crystal	symmetry	functional	predicted least direct gap with spin-orbit coupling [eV]
Mo3SnTl2MgS13	C2/m	ML-r²SCAN+rVV10	1.58
Fr2KLaBr6	Fm-3m	ML-hybrid DFT (HSE06)	5.46
LuSbO4	C2/c	ML-GW (G0W0@r²SCAN)	4.93
Ca2SrAsCl3	P4/mmm	ML-r²SCAN+rVV10	1.78
NbSr3LiO6	R-3c	ML-hybrid DFT (HSE06)	4.97
TlAg2RhI6	R-3	ML-r²SCAN+rVV10	1.07
Ag2BAlSe4	I-4	ML-GW (G0W0@r²SCAN)	2.58
Cs3ICl2	Immm	ML-hybrid DFT (HSE06)	5.00
RuGaBa2O6	Fm-3m	ML-DFT (r2SCAN)	0.97
Al5Sb3Te3	I-4m2	ML-hybrid DFT (HSE06)	1.56
Na3LiGa3Ge3O13H	R3c	ML-DFT (r2SCAN)	3.81
PtSrP2O7	Pnma	ML-hybrid DFT (HSE06)	2.53